# Approximate values from a learned model for real and hypothetical materials (not simulated directly)

PuK3P2S8 (space group No. 14)
functional: ML-r2SCAN meta-GGA
remark: without LO-TO splitting
top zone-centre optical mode: 598 1/cm

AlCoY3S7 (space group No. 9)
functional: ML-r2SCAN meta-GGA
remark: without LO-TO splitting
top zone-centre optical mode: 470 1/cm

CdGa2SnP4 (space group I-4)
functional: ML-r2SCAN+rVV10
remark: without LO-TO splitting
top zone-centre optical mode: 368 1/cm

SbAsTe3 (space group No. 159)
functional: ML-r2SCAN+rVV10
remark: without LO-TO splitting
top zone-centre optical mode: 197 1/cm

Bi4TiLa2Rb2O12 (space group No. 15)
functional: ML-r2SCAN meta-GGA
remark: without LO-TO splitting
top zone-centre optical mode: 736 1/cm

La3Bi5O12 (space group I-43m)
functional: ML-r2SCAN meta-GGA
remark: without LO-TO splitting
top zone-centre optical mode: 618 1/cm

GaFeBa2O5 (space group No. 62)
functional: ML-r2SCAN+U
remark: without LO-TO splitting
top zone-centre optical mode: 741 1/cm

Mo2Zn5AlCa6O16 (space group No. 160)
functional: ML-r2SCAN meta-GGA
remark: without LO-TO splitting
top zone-centre optical mode: 760 1/cm

InZn2NaSe4 (space group No. 121)
functional: ML-r2SCANh
remark: without LO-TO splitting
top zone-centre optical mode: 241 1/cm

IrSc2MgO8 (space group No. 65)
functional: ML-r2SCAN+U
remark: without LO-TO splitting
top zone-centre optical mode: 790 1/cm

VIn2O5 (space group No. 187)
functional: ML-r2SCAN meta-GGA
remark: without LO-TO splitting
top zone-centre optical mode: 740 1/cm

NiMg3SrBa3O12 (space group No. 7)
functional: ML-r2SCAN+U
remark: without LO-TO splitting
top zone-centre optical mode: 768 1/cm

ZnV4C2S (space group No. 187)
functional: ML-r2SCAN meta-GGA
remark: without LO-TO splitting
top zone-centre optical mode: 678 1/cm

CdLaAsO (space group No. 166)
functional: ML-r2SCAN meta-GGA
remark: without LO-TO splitting
top zone-centre optical mode: 367 1/cm

Ba(BrO3)2·H2O (space group No. 15)
functional: ML-r2SCAN meta-GGA
remark: without LO-TO splitting
top zone-centre optical mode: 3709 1/cm

PdMoPu2Cs2O12 (space group No. 8)
functional: ML-r2SCAN+U
remark: without LO-TO splitting
top zone-centre optical mode: 860 1/cm